Estimates from a network trained on simulations (not first-principles results).

compound; space group; system; method; remark; result
amorphous Zn53In37Sn10 oxide; -; -; ML-r2SCAN+rVV10; a learned potential made the glass; volumetric mass density 6.31 g/cm³
Al₂O₃ (aluminum(III) oxide); Pna2₁; substitutional Mg on the Al site; ML-HSE06; further charges may be stable; (0/−) CTL above the VBM 1.01 eV